Surrogate-model predictions

tetragonal FePt(001) covered by hexagonal BaAg5(0001) was studied in ML-estimated r2SCAN+rVV10, where its work of separation (WoS) equals 2.66 J/m^2.

Within ML-estimated r2SCAN+rVV10, cubic NaF(100) covered by hexagonal YCu5(10-10) (remark: this method failed a lab check: work of separation) is found to have a work of separation (WoS) of 0.68 J/m^2.

Within ML-estimated r2SCAN+rVV10, R-3c LaAlO3(01-12) on R-3m B6O(01-12) is found to have a work of separation (WoS) of 2.64 J/m^2.

Within ML-estimated r2SCAN+rVV10, cubic SnTe(110) covered by orthorhombic Pt2Ge3(100) (remark: this method failed a lab check: work of separation) is found to have a work of separation (WoS) of 1.36 J/m^2.

P-3m1 La2O3(01-11) on P-3m1 MgI2(0001) was studied in ML-estimated r2SCAN+rVV10, where its work of separation (WoS) equals 0.33 J/m^2.

rhombohedral Ba3V2O8(0001) covered by rhombohedral Zr3O(0001) was studied in ML-estimated r2SCAN+rVV10 (remark: this method failed a lab check: work of separation), where its work of separation (WoS) equals 0.5 J/m^2.

Within ML-estimated r2SCAN+rVV10, Re(0001) on K-ended KMgF3(001) (cubic perovskite structure) (remark: this method failed a lab check: a work of adhesion's change between two substrates) is found to have an interfacial cleavage energy of 0.29 J/m^2.

Within ML-estimated r2SCAN+rVV10, Cmcm NiB(111) on Fm-3m Co2MnSi(110) is found to have a work of separation (WoS) of 3.83 J/m^2.